All results below come from a machine-learned surrogate that estimates what the named method would give; none is a calculation or measurement. Some random noise has been added.

Property: segregation energy (final minus initial energy as the dopant leaves the semiconductor interior for the best interface site); system: N on a host lattice site at an interface site in the ScZn/Si(001) stack (remark: an idealized interface); surrogate r2SCAN value: -3.7 eV.
Entry for the Zn interstitial at the interface between ZrCr2 (relaxed from COD 1524738) and Si(001) (remark: an idealized interface): surrogate r2SCAN dopant segregation energy (best interface site relative to the semiconductor interior, negative if the interface is preferred) = -2.24 eV.
If surrogate r2SCAN is used for one Mo atom in an interstitial position at the interface of Si(110) with an overlayer of VN (remark: an idealized interface), the resulting interfacial dopant segregation energy is -0.89 eV.
For Mg on a host lattice site at the junction of amorphous Nb2O5 and Si(001) (remark: an idealized interface; a learned potential made the glass), surrogate r2SCAN gives the interface segregation energy (referenced to the dopant inside the semiconductor, negative if the best interface site attracts it) as -2.97 eV.
Question: For one P atom in place of a host Ge atom at the Ge(110) face beneath a layer of NbGe2 (CrSi2 type) (remark: an idealized interface), what is the solute segregation energy (energy with the dopant at its preferred interface site less that with it in the semiconductor) in surrogate r2SCAN? Answer: -1.41 eV.
What does surrogate r2SCAN give for the interfacial segregation energy (energy at the preferred interface site, taking the semiconductor interior as zero) of a single W interstitial at the LaSi2 (ThSi2 type)/SiGe(110) interface (remark: an idealized interface)? -2.0 eV.
Going by surrogate r2SCAN, the segregation energy (final minus initial energy as the dopant leaves the semiconductor interior for the best interface site) for an extra F atom between lattice sites at the interface between Yb3Ge5 and Si(111) (remark: an idealized interface) should be -2.44 eV.
Surrogate r2SCAN puts the segregation energy (final minus initial energy as the dopant leaves the semiconductor interior for the best interface site) for Sn at a site normally held by Si placed at the amorphous Zr0.7La0.3O1.85-on-Si(001) interface (remark: an idealized interface; a learned potential made the glass) at 0.0 eV.
Surrogate r2SCAN puts the dopant segregation energy (best interface site relative to the semiconductor interior, negative if the interface is preferred) for an interstitial Hf atom at the junction of WSi2 and Si(001) (remark: an idealized interface) at -2.9 eV.
Density functional theory with surrogate r2SCAN puts the segregation energy for S occupying one Si site at the interface that SiGe(110) forms with Hf5Ge3 (remark: an idealized interface) at about -3.85 eV.
For an interstitial Pt atom where ScGe meets Si(001) (remark: an idealized interface), the segregation energy per dopant atom at the surrogate r2SCAN level of theory is -1.8 eV.
At the surrogate r2SCAN level, the interfacial dopant segregation energy for amorphous Si0.6Ca0.4O1.16N0.29 on SiGe(001) with a single O interstitial at the interface (remark: an idealized interface; a learned potential made the glass) is -0.08 eV.
The interface segregation energy (referenced to the dopant inside the semiconductor, negative if the best interface site attracts it) obtained with surrogate r2SCAN for a single Al atom replacing Si in the interfacial region of ScPd3/Si(111) (remark: an idealized interface) is about -1.70 eV.
With the surrogate r2SCAN functional, the segregation energy (dopant energy at the best interface site minus that inside the semiconductor) for Hf5Si3 on Ge(001) with the vanadium interstitial at the interface (remark: an idealized interface) works out to -2.7 eV.
As for substitutional S at the plane of contact between Er5Si3 (Mn5Si3 type) and SiGe(001) (remark: an idealized interface), the segregation energy per atom (most stable interface position minus a position inside the semiconductor) with surrogate r2SCAN comes out at about -4.8 eV.
